Estimated by a model fitted to DFT

At the ML-estimated r²SCAN+rVV10 level, fcc Cu(111) deposited on benitoite-type BaTiSi3O9(0001) (remark: this method failed a lab check: work of separation) shows a work of separation W_sep of 1.1 J m-2.
At the ML-estimated r²SCAN+rVV10 level, fcc Cu(110) deposited on tetragonal NbAs(101) shows a work of separation W_sep of 2.7 J m-2.
At the ML-estimated r²SCAN+rVV10 level, hexagonal Tm(0001) deposited on CuAu-I-type MnPt(110) shows a work of separation W_sep of 3.6 J m-2.
At the ML-estimated r²SCAN+rVV10 level, Cu3Au-type VIr3(111) deposited on cubic PtSn2(111) shows a work of separation W_sep of 2.5 J m-2.
At the ML-estimated r²SCAN+rVV10 level, hexagonal MnTe(0001) deposited on trigonal CaZn2P2(0001) shows a work of separation W_sep of 0.5 J m-2.
According to ML-estimated r²SCAN+rVV10, face-centered cubic Th(110) deposited on wolframite-type ZnWO4(010) (remark: this method failed a lab check: work of separation) has a work of separation W_sep of 1.8 J m-2.
According to ML-estimated r²SCAN+rVV10, a Fe(110) coating on C-terminated Ti3AlC(001) (remark: this method has passed no lab check, and failed one on pairs that react) has a work of separation W_sep of 4 J m-2.
According to ML-estimated r²SCAN+rVV10, R-3m Ba3As2O8(0001) on Pn-3m Cu2O(111) has a work of separation W_sep of 0.9 J m-2.